compound, symmetry, method, result
rhombohedral Ni16Fe8Al6SrGe7, "R-3m, #166", ML-r2SCAN, cohesion energy 4.58 eV/atom
C10H8Cl2N2OSV, P-1, ML-r2SCAN+rVV10 shifted to the HSE06 gap, "E_onset (direct absorption, α = 1/μm) 3.63 eV"
rhombohedral AlCdSbTe, "R3m, #160", ML-r2SCAN+rVV10 and r2SCAN, band center of the strongest IR absorption 298 1/cm
Ta2V3Al, P63/mmc, ML-r2SCAN, absorptive part of the interband relative permittivity at 5 eV 11.0
CaSc2S4, Pnma, ML-r2SCAN shifted to the HSE06 gap, birefringence in the long-wavelength limit 0.071
Co12H18Cr3Y4O18, P-1, ML-r2SCAN+U+rVV10, transverse elastic wave velocity v_t 3.19 km s⁻¹
tetragonal Ba2Pd3CuSb4 (barium palladium copper antimonide), "P-4m2, #115", ML-r2SCAN, T_lum (film thickness 10 nm) 54.8 %